Task: estimate the ML-r²SCAN result for Ta2PdO6 (#15).
Answer: electron effective mass 1.6 m₀